Estimated by a model fitted to DFT

crystal & theory & interface separation energy [J/m2] \\
\hline
TiB$_2$(0001) deposited on TiN(100) & ML-estimated r2SCAN+rVV10 & 3.41 \\
CsH(100) deposited on SrNiF$_6$(11-20) & ML-estimated r2SCAN+rVV10 & 1.12 \\